Estimates for ideal, clean interfaces

* Pt (110)/PbTi₃O₇ (100) stack: estimated r2SCAN+rVV10 (remark: this method failed a lab check: work of separation) work of separation 1.06 J/m²
* ScPt (110)/Nb₂GaC (10-10) stack: estimated r2SCAN+rVV10 work of separation 2.58 J/m²
* LaZn (110)/RbLuO₂ (10-14) stack: estimated r2SCAN+rVV10 (remark: this method failed a lab check: work of separation) work of separation 0.87 J/m²
* FePt (001)/Mo₃Te₄ (10-11) stack: estimated r2SCAN+rVV10 work of separation 1.77 J/m²
* TaN (10-11) (P-6m2)/Sr₂NI (0001) stack: estimated r2SCAN+rVV10 (remark: this method failed a lab check: work of separation) work of separation 0.5 J/m²
* Li₂Te (110)/cubic ZrO₂ (110) stack: estimated r2SCAN+rVV10 work of separation 0.96 J/m²
* NiSi₂ (111)/HfRu (110) stack: estimated r2SCAN+rVV10 work of separation 3.79 J/m²
* Ni₂In₃ (0001)/WSi₂ (110) stack: estimated r2SCAN+rVV10 work of separation 2.28 J/m²
* R-3m KErS2(0001) on Fd-3m Ge(111): estimated r2SCAN+rVV10 work of separation 0.38 J/m²
* LaPb₃ (110)/ScRh₃ (111) stack: estimated r2SCAN+rVV10 work of separation 2.63 J/m²
* CaAg (111)/Ta₂Ni (101) stack: estimated r2SCAN+rVV10 work of separation 2.51 J/m²
* Gd₂BiO₂ (001)/NdB₃O₆ (10-1) stack: estimated r2SCAN+rVV10 (remark: this method failed a lab check: work of separation) work of separation 1.71 J/m²
* Na (111)/hexagonal Si₃N₄ (10-10) stack: estimated r2SCAN+rVV10 (remark: this method failed a lab check: work of separation) work of separation 1.69 J/m²
* P4/mmm CuAu(110) on Fm-3m PtSn2(111): estimated r2SCAN+rVV10 work of separation 1.81 J/m²
* HfB₂ (10-11)/hexagonal YSi₂ (10-11) stack: estimated r2SCAN+rVV10 work of separation 2.27 J/m²
* Pnnm NiSb2(101) on P213 FeSi(110): estimated r2SCAN+rVV10 (remark: this method failed a lab check: work of separation) work of separation 2.12 J/m²
* FeP₂ (010)/LaLuO₃ (100) stack: estimated r2SCAN+rVV10 work of separation 1.14 J/m²
* RuAl (100)/CoPt (001) stack: estimated r2SCAN+rVV10 work of separation 4.44 J/m²
* PdTe₂ (0001)/TaSi₂ (10-11) stack: estimated r2SCAN+rVV10 work of separation 1.6 J/m²
* Ag (110)/Sc₂O₃ (110) stack: estimated r2SCAN+rVV10 (remark: this method failed a lab check: work of separation) work of separation 0.91 J/m²
* ScGe₂ (021)/TaSi₂ (0001) stack: estimated r2SCAN+rVV10 work of separation 2.68 J/m²
* Pt (110)/YbIn (111) stack: estimated r2SCAN+rVV10 work of separation 4.04 J/m²
* Ba (110)/Fe2P-structured Pd₂Si (11−21): estimated r2SCAN+rVV10 (remark: this method has passed no lab check, and failed one on pairs that react) work of separation 2.06 J/m²
* cubic TaN (100)/ferroelectric orthorhombic HfO₂ (100) stack: estimated r2SCAN+rVV10 (remark: this method failed a lab check: work of separation) work of separation 2.33 J/m²
* P4/mmm TaRu(101) on Pm-3m ZrIr3(110): estimated r2SCAN+rVV10 work of separation 5.42 J/m²
* TiRe (100)/AgYTe₂ (001) stack: estimated r2SCAN+rVV10 (remark: this method failed a lab check: work of separation) work of separation 2.28 J/m²
* AlP (110)/LaGaO₃ (100) stack: estimated r2SCAN+rVV10 work of separation 2.11 J/m²
* Cr (100)/Co₂FeAl (100) stack: estimated r2SCAN+rVV10 work of separation 4.24 J/m²
* Be (10-10)/Li₂CN₂ (101) stack: estimated r2SCAN+rVV10 (remark: this method failed a lab check: work of separation) work of separation 0.74 J/m²
* cubic CdS (111)A/PbBr₂ (001) stack: estimated r2SCAN+rVV10 work of separation 0.44 J/m²
* P63/mmc Ti2AlN(0001) on P-3m1 ZrSe2(0001): estimated r2SCAN+rVV10 (remark: this method failed a lab check: work of separation) work of separation 2.25 J/m²
* MgTe₂ (100)/Ag₂SiO₃ (001) stack: estimated r2SCAN+rVV10 work of separation 1.25 J/m²